Estimates for ideal, clean interfaces

estimated r²SCAN+rVV10 gives cubic Ir(110) covered by L12 Ni$_{3}$Si(110) a work of interfacial separation of 5.74 J m⁻².
estimated r²SCAN+rVV10 gives Tl(0001) on top of C49-structured TiSi$_{2}$(010) (remark: this method has passed no lab check, and failed one on pairs that react) a work of separation (WoS) of 1.32 J m⁻².
estimated r²SCAN+rVV10 predicts that tetragonal NiF$_{2}$(110) covered by trigonal HfTe$_{2}$(0001) (remark: this method failed a lab check: work of separation) has a work of interfacial separation of 0.33 J m⁻².
estimated r²SCAN+rVV10 gives Co(0001) on top of Zr-terminated SrZrO$_{3}$(101) (remark: this method failed a lab check: a work of adhesion's change between two substrates) a work of separation (WoS) of 1.61 J m⁻².
estimated r²SCAN+rVV10 gives orthorhombic Bi$_{2}$SiO$_{5}$(100) covered by cubic PbTiO$_{3}$(110) a work of interfacial separation of 1.75 J m⁻².
estimated r²SCAN+rVV10 predicts that tetragonal PdS(001) covered by hexagonal Ti(10$\bar{1}$0) (remark: this method failed a lab check: work of separation) has a work of interfacial separation of 4.65 J m⁻².
estimated r²SCAN+rVV10 predicts that I4/mcm Nb5Si3(101) on Im-3m Li(110) has a work of interfacial separation of 1.98 J m⁻².
estimated r²SCAN+rVV10 gives Pbam Ru5Si3(110) on P63/mmc Be(0001) a work of interfacial separation of 4.24 J m⁻².
estimated r²SCAN+rVV10 gives monoclinic TaSe$_{3}$(001) covered by cubic Fe(100) a work of interfacial separation of 1.94 J m⁻².
estimated r²SCAN+rVV10 gives hexagonal MoSe$_{2}$(0001) covered by cubic V$_{3}$Sb(110) (remark: this method failed a lab check: work of separation) a work of interfacial separation of 1.99 J m⁻².
estimated r²SCAN+rVV10 predicts that 413 MAX phase AlTi$_{4}$N$_{3}$(0001) covered by tetragonal Hf$_{5}$Te$_{4}$(110) has a work of interfacial separation of 2.59 J m⁻².
estimated r²SCAN+rVV10 predicts that fluorite-type HgF$_{2}$(111) covered by 4H-CdBr$_{2}$(0001) has a work of interfacial separation of 0.37 J m⁻².
estimated r²SCAN+rVV10 gives Fddd TiSi2(111) on P-6m2 WN(10-10) a work of interfacial separation of 1.34 J m⁻².
estimated r²SCAN+rVV10 gives tetragonal NbAs(001) covered by cubic ZrC(100) a work of interfacial separation of 5.3 J m⁻².
estimated r²SCAN+rVV10 gives rhombohedral PrAlO$_{3}$(11$\bar{2}$0) covered by cubic ScS(100) (remark: this method failed a lab check: work of separation) a work of interfacial separation of 1.14 J m⁻².
estimated r²SCAN+rVV10 gives cubic ScF$_{3}$(110) covered by rhombohedral CaGa$_{2}$As$_{2}$(11$\bar{2}$0) a work of interfacial separation of 0.65 J m⁻².
estimated r²SCAN+rVV10 gives rhombohedral GeTe(11$\bar{2}$0) covered by tetragonal BaNb$_{4}$O$_{6}$(001) (remark: this method failed a lab check: work of separation) a work of interfacial separation of 0.87 J m⁻².
estimated r²SCAN+rVV10 predicts that antifluorite Li$_{2}$O(111) covered by cubic CoSi$_{2}$(111) (remark: this method failed a lab check: work of separation) has a work of interfacial separation of 0.56 J m⁻².
estimated r²SCAN+rVV10 gives trirutile Bi$_{2}$MgO$_{6}$(100) covered by orthorhombic Pd$_{2}$B(010) (remark: this method failed a lab check: work of separation) a work of interfacial separation of 4.47 J m⁻².
estimated r²SCAN+rVV10 gives pyrite-type RuTe$_{2}$(100) covered by cubic ScPtSb(100) a work of interfacial separation of 1.53 J m⁻².
estimated r²SCAN+rVV10 predicts that hexagonal V$_{2}$AlC(0001) covered by L12 ThRh$_{3}$(100) has a work of interfacial separation of 5.66 J m⁻².
estimated r²SCAN+rVV10 gives B2 TiTc(111) covered by cubic YPt$_{3}$(111) a work of interfacial separation of 3.78 J m⁻².
estimated r²SCAN+rVV10 predicts that orthorhombic SiSe$_{2}$(110) covered by tetragonal Ti$_{2}$N(210) (remark: this method failed a lab check: work of separation) has a work of interfacial separation of 2.06 J m⁻².
estimated r²SCAN+rVV10 predicts that marcasite-type CuSe$_{2}$(010) covered by orthorhombic Ag$_{3}$Sn(100) has a work of interfacial separation of 0.86 J m⁻².
estimated r²SCAN+rVV10 predicts that La(111) on WB(112) (α-MoB structure) (remark: this method has passed no lab check, and failed one on pairs that react) has a work of separation (WoS) of 3.23 J m⁻².
estimated r²SCAN+rVV10 predicts that rhombohedral Bi(01$\bar{1}$2) covered by hexagonal ZrB$_{2}$(10$\bar{1}$1) has a work of interfacial separation of 1.79 J m⁻².
estimated r²SCAN+rVV10 gives cubic La(100) covered by tetragonal TiAl(001) a work of interfacial separation of 2.51 J m⁻².
estimated r²SCAN+rVV10 gives cubic GaAs(111)A covered by tetragonal Ag$_{2}$BaGeS$_{4}$(100) a work of interfacial separation of 0.79 J m⁻².
estimated r²SCAN+rVV10 gives F-43m InSb(111)A on P-3m1 SrMg2Sb2(0001) a work of interfacial separation of 0.86 J m⁻².
estimated r²SCAN+rVV10 gives rocksaline MgMoN$_{2}$(10$\bar{1}$2) covered by sulvanite-type Cu$_{3}$TaTe$_{4}$(100) a work of interfacial separation of 0.82 J m⁻².
estimated r²SCAN+rVV10 gives P-3m1 Ag2F(10-10) on P-4m2 AlInP2(001) [zincblende (100)] (remark: this method failed a lab check: work of separation) a work of interfacial separation of 1.8 J m⁻².
estimated r²SCAN+rVV10 predicts that trigonal La$_{2}$O$_{2}$S(0001) covered by C15 MgCu$_{2}$(111) (remark: this method failed a lab check: work of separation) has a work of interfacial separation of 1.06 J m⁻².